Within ML-r2SCAN, LiTiAs2SeO9 in P-1, No. 2 is found to have a Debye characteristic temperature of 388 K.
hexagonal potassium antimonide was studied in ML-r2SCAN+rVV10 shifted to the HSE06 gap, where its refractive index along the c axis at 589 nm equals 3.16.
Within ML-r2SCAN+U+rVV10, C14H28GaAs2O12 in P-1, No. 2 is found to have a C13 of 12 GPa.
Within ML-r2SCAN, Co4NiB in Cmcm, No. 63 is found to have a Debye characteristic temperature of 507 K.